Estimates, from a fitted model

SnH₅CI₂.₄₂Cl₀.₅₈N₂ displays an ML-estimated band gap energy of 1.3 eV.
Na₂Te₄O₁₁ displays an ML-estimated band gap energy of 2.1 eV.
BaCu2O3 displays an ML-estimated band gap energy of 1.2 eV.
Sn₀.₉Ba₀.₁S displays an ML-estimated band gap energy of 1.9 eV.
FeRb₃SeI₃Cl₁₃ displays an ML-estimated band gap energy of 1.9 eV.
ZrAg2Br6 displays an ML-estimated band gap energy of 2.7 eV.
Li₂BaP₂S₆ displays an ML-estimated band gap energy of 4.0 eV.
In₀.₉₄Yb₀.₀₆ErO₃ (No. 167) displays an ML-estimated band gap energy of 3.7 eV.
As₀.₁B₁.₉O₃ displays an ML-estimated band gap energy of 5.2 eV.
ZnScKO₃ displays an ML-estimated band gap energy of 3.9 eV.
V₂Cd₄Cl₃ displays an ML-estimated band gap energy of 1.9 eV.
Ho₃PO₆ displays an ML-estimated band gap energy of 5.0 eV.
CsCl₀.₃Br₀.₇ displays an ML-estimated band gap energy of 7.2 eV.
ZnBaSe₂ (No. 26) displays an ML-estimated band gap energy of 2.7 eV.
Mg₂WAs₂O₁₀ displays an ML-estimated band gap energy of 4.0 eV.
Eu0.05Er1.95S3 (R-3c) displays an ML-estimated band gap energy of 3.3 eV.